Properties predicted by machine learning for materials that may not exist (not simulated directly).

Crystal & Symmetry & Theory & Total magnetic moment per atom [μB per atom] \\
\hline
Th$_{3}$Mn$_{3}$Ni$_{13}$B$_{12}$Rh$_{4}$ & I4$_{1}$/acd & ML-r²SCAN & 0.00 \\
HfSnGeO$_{6}$ & Cm & ML-r2SCAN+rVV10 & 0.00 \\